Machine-learning estimates, not calculations

According to ML-r2SCAN+rVV10, hexagonal zirconium diboride (0001) grown on cubic TmAu(111) has a work of separation W_sep of 3.49 J m-2.
At the ML-r2SCAN+rVV10 level, molybdenum disilicide (001) covered by platinum(001) (remark: this method has passed no lab check, and failed one on pairs that react) shows a work of separation W_sep of 5.25 J m-2.
At the ML-r2SCAN+rVV10 level, GdFeO3-type SRO(010) grown on CaCu5-type YCo₅(101̄0) shows a work of separation W_sep of 3.75 J m-2.
According to ML-r2SCAN+rVV10, tetragonal barium peroxide (001) grown on tetragonal thallium tetrafluoroaluminate (001) has a work of separation W_sep of 0.26 J m-2.
At the ML-r2SCAN+rVV10 level, cubic PtSn₂(110) grown on cubic zinc sulfide (110) (remark: this method failed a lab check: work of separation) shows a work of separation W_sep of 0.51 J m-2.
At the ML-r2SCAN+rVV10 level, P63/mmc Zr(0001) on Fm-3m NaI(100) (remark: this method failed a lab check: work of separation) shows a work of separation W_sep of 0.62 J m-2.
According to ML-r2SCAN+rVV10, cubic copper tantalum selenide (100) grown on orthorhombic strontium bismuth tantalate (100) has a work of separation W_sep of 0.63 J m-2.
According to ML-r2SCAN+rVV10, tetragonal SrNb₄O₆(001) grown on CrSi2-type niobium digermanide (101̄0) has a work of separation W_sep of 1.62 J m-2.
According to ML-r2SCAN+rVV10, tetragonal MnIr(112) grown on cubic gallium arsenide (100) (remark: this method failed a lab check: work of separation) has a work of separation W_sep of 2.62 J m-2.
According to ML-r2SCAN+rVV10, hexagonal ruthenium(0001) grown on tetragonal Nb₃Si₂(110) has a work of separation W_sep of 5 J m-2.
According to ML-r2SCAN+rVV10, B2 TmTl(100) grown on trigonal CaMg₂As₂(0001) (remark: this method failed a lab check: work of separation) has a work of separation W_sep of 1.45 J m-2.
According to ML-r2SCAN+rVV10, tetragonal tantalum dioxide (110) grown on tetragonal iron platinum (101) has a work of separation W_sep of 1.71 J m-2.
According to ML-r2SCAN+rVV10, disilicon dinitride oxide (110) covered by AgMg(110) (remark: this method failed its lab check) has a work of separation W_sep of 1.9 J m-2.
At the ML-r2SCAN+rVV10 level, A15 tungsten(110) grown on 1T-PtTe₂(0001) shows a work of separation W_sep of 2.24 J m-2.
At the ML-r2SCAN+rVV10 level, orthorhombic palladium monosilicide (011) grown on rhombohedral indium fluoride (011̄2) (remark: this method failed a lab check: work of separation) shows a work of separation W_sep of 0.93 J m-2.
According to ML-r2SCAN+rVV10, hexagonal zirconium(0001) grown on orthorhombic bismuth tantalate (010) (remark: this method failed a lab check: work of separation) has a work of separation W_sep of 2.18 J m-2.